Values estimated by a neural network for known or invented materials.

When the Ca-Pd-Pt-Au compound Ca<sub>18</sub>Pd<sub>11</sub>PtAu<sub>12</sub> (space group #71) is calculated with ML-r2SCAN, the ΔE<sub>f</sub> is -0.78 eV per atom.

We ran ML-r2SCAN on the Sr–V exchange defect in SrNbVO<sub>6</sub> (strontium niobium vanadium oxide) (space group #14) (charge: 0) and found that its ΔE for site exchange of a nearby atom pair is 4.18 eV.

When Fe on Mg's site in MgGa2O4 (space group Imma) is calculated with ML-HSE06 (remark: further charges may be stable), the (0/1−) level relative to the valence band maximum is 4.86 eV.

We ran ML-r2SCAN+rVV10 on Hf<sub>3</sub>ZrNb<sub>16</sub>N<sub>12</sub> (hafnium zirconium niobium nitride) (space group #44) and found that its shear modulus of elasticity is 139 GPa.

When Ca2PbO4 (space group Pbam) is calculated with ML-HSE06 with spin-orbit coupling where it matters, over all directions, the m<sub>e</sub>* is 0.43 mₑ.

When ScReGe (scandium rhenium germanide) (space group #189) is calculated with ML-r2SCAN, the ΔE<sub>f</sub> is -0.55 eV per atom.

We ran ML-r2SCAN on crystalline YN/amorphous Al<sub>2</sub>O<sub>3</sub>, with 7 interfacial O atoms per nm² (remark: a learned potential made the glass; this method failed a lab check) and found that its eWF is 4.29 eV.

When glassy 57SiO<sub>2</sub>–32MgO–11TiO<sub>2</sub> (mol%) is calculated with an ML model of a learned potential, the mass density is 2.57 g/cm^3.

When RhSi deposited on c-BN(001) is calculated with ML-r2SCAN with HSE06 band edges (remark: this method failed a lab check), the Schottky barrier height for electrons is 3.16 eV.

When Rb<sub>2</sub>KSbF<sub>6</sub> (space group #225) is calculated with ML-HSE06, the predicted VBM–CBM gap is 5.27 eV.

We ran ML-HSE06 + SOC on the Al<sub>0.0625</sub>Ga<sub>0.9375</sub>As–Si<sub>0.59375</sub>Ge<sub>0.40625</sub> heterointerface, (001) orientation, at the in-plane lattice constant of GaAs (remark: this method failed a lab check) and found that its valence band step from Si<sub>0.59375</sub>Ge<sub>0.40625</sub> to Al<sub>0.0625</sub>Ga<sub>0.9375</sub>As is -0.18 eV.

We ran ML-HSE06 + SOC on the GaSb–In<sub>0.25</sub>Al<sub>0.75</sub>As heterointerface, (001) orientation, at the in-plane lattice constant of GaSb (remark: this method failed a lab check) and found that its valence band step from In<sub>0.25</sub>Al<sub>0.75</sub>As to GaSb is 0.74 eV.

We ran ML-r2SCAN with HSE06 band edges on ScH<sub>2</sub> deposited on AlGaN<sub>2</sub>(0001) (remark: this method failed a lab check) and found that its Schottky barrier height for electrons is 1.08 eV.

We ran ML-r2SCAN on a stack with a mixed oxide of niobium (75%) and mercury (25%) between amorphous SiO<sub>2</sub> and amorphous HfO<sub>2</sub> (remark: a learned potential made the glass; this method failed a lab check; the HfO2 is largely crystalline) and found that its shift in threshold voltage is -0.482 V.

When Pd on Sb's site in YNiSb (space group F-43m) is calculated with ML-r2SCAN with HSE06 band edges (remark: further charges may be stable), the (1+/0) level relative to the valence band maximum is 0.01 eV.

We ran ML-r2SCAN+rVV10 on bilayer AlTe<sub>4</sub>Br (remark: this method failed a lab check) and found that its energy per unit area required to separate the layers is 0.265 J m⁻².

When the Ti(0001)–MgCO<sub>3</sub>(10−14) interface is calculated with ML-r2SCAN+rVV10 (remark: this method failed a lab check), the reversible work per unit area to separate the interface into two free surfaces is 1.51 J m⁻².

When largely disordered Al<sub>3</sub>Pt/amorphous ZrO<sub>2</sub> is calculated with ML-r2SCAN (remark: a learned potential made the glass; this method failed a lab check), the eWF is 3.60 eV.

We ran ML-r2SCAN+rVV10 with HSE06 band edges on ZrSiS/monolayer PtS<sub>2</sub> (remark: this method failed a lab check) and found that its Schottky barrier height for electrons is 0.72 eV.

When the Si<sub>0.6875</sub>Ge<sub>0.28125</sub>Sn<sub>0.03125</sub>–Si<sub>0.75</sub>Ge<sub>0.25</sub> heterointerface, (001) orientation, at the in-plane lattice constant of Si<sub>0.5</sub>Ge<sub>0.5</sub> is calculated with ML-HSE06 + SOC (remark: this method failed a lab check), the valence band step from Si<sub>0.75</sub>Ge<sub>0.25</sub> to Si<sub>0.6875</sub>Ge<sub>0.28125</sub>Sn<sub>0.03125</sub> is 0.05 eV.

When La<sub>2</sub>YAs<sub>3</sub>P<sub>12</sub> (space group #11) is calculated with ML-r2SCAN, the electronic contribution to the dielectric constant is 11.3.

When amorphous As23Si24S43Se10 is calculated with ML-r2SCAN+D3 (remark: a learned potential made the glass), the energy of formation is -0.36 eV per atom.

We ran ML-r2SCAN+U on YFeSb2O6 (space group P-31c) and found that its m<sub>e</sub>* is 16.9 mₑ.

We ran ML-r2SCAN on the (010) face of Y<sub>5</sub>B (yttrium boride) (space group #14) and found that its E<sub>surf</sub> is 1.00 J m⁻².